Calculated results with some random noise added

approximate r²SCAN predicts that Pt migration by the interstitial mechanism in SiC in F-43m (3C, charge 0) has a 3D migration barrier of 2.48 eV.

approximate HSE gives a complex of Si at the Al position and the O vacancy (Si_{Al}–V_{O}) in theta-alumina an Eb (positive if bound) for (Si_{Al}–V_{O})^0 formed from Si_{Al}^0 + V_{O}^0 of 1.45 eV.